Q: What does ML-HSE06 + spin-orbit coupling give for Al0.0625Ga0.9375As0.625P0.375/ZnMgSe (Zn content 87.5%), (001) orientation, at the in-plane lattice constant of GaAs (remark: this method failed a lab check)?
A: The valence-band edge of Al0.0625Ga0.9375As0.625P0.375 above that of Zn0.875Mg0.125Se is 0.87 eV.

Task: estimate the ML-DFT (r2SCAN) result for a Ti4P3/AlGaN2(0001) stack.
Answer: specific interfacial energy 0.35 J/m2

Q: What does ML-r²SCAN+rVV10 give for amorphous Zr–W–La–O (13.1 at.% Zr, 11.3 at.% W, 6.1 at.% La and 69.4 at.% O) (remark: a learned potential made the glass)?
A: The Young's modulus (Y) is 73 GPa.

Q: What does ML-DFT (r2SCAN) give for a (102)-oriented Ga2Sn2O7 surface [P2_1/c]?
A: The VBM depth below vacuum is 7.52 eV.

Task: estimate the ML-hybrid DFT (HSE06) result for Mg on Ga's site in ScGa3N4 [Cm] (remark: further charges may be stable).
Answer: acceptor ionization energy (0/1−) 0.44 eV

Task: estimate the ML model of a dielectric-dependent hybrid + spin-orbit coupling result for β-AlGaO3/β-AlIn0.25Ga0.75O3, (−201) orientation, at the in-plane lattice constant of β-Al0.5Ga1.5O3 (remark: this method failed a lab check).
Answer: conduction-band edge of β-AlIn0.25Ga0.75O3 above that of β-AlGaO3 -0.23 eV

Task: estimate the ML-DFT (r2SCAN) result for a dilute solid solution of gallium in bct In.
Answer: dissolution energy from the elemental solute 0.41 eV

Task: estimate the ML-DFT (r2SCAN) result for YNb2Mo4N7 [C2/m].
Answer: electron-phonon resistivity at 300 K 96 μΩ·cm